Values estimated by a neural network for possibly hypothetical materials.

Sn7Nb45Se48 glass; ML-r2SCAN+rVV10 (remark: a learned potential made the glass); Young's modulus (Y) 62 GPa
P2H37C28O7 [P-1]; ML-r2SCAN+rVV10; electron band mass 15 m0